Estimates, from a fitted model

Columns: ML-estimated highest phonon frequency [cm⁻¹]; ML-estimated total thermal conductivity [W m⁻¹ K⁻¹]; ML-estimated average atomic volume [Å³]; ML-estimated ΔH_f [eV/atom]
CaZn4.95Ag0.05 | 239, 46.1, 17.9, -0.25
SrCr4Zn2S9 | 387, 2.31, 18.7, -1.11
Gd3Fe3B4O15 | 1228, 5.6, 10.7, -2.77
Li0.03Lu0.97Sn2 | 181, 20.1, 25, -0.56
CaCoTe | 258, 2.36, 23, -0.88
Ag2ZnSe2 | 211, 0.439, 21, -0.37
PrCdRh | 185, 14.6, 22, -0.58
ordered Hg0.25Cd0.75Te | 154, 1.33, 33, -0.41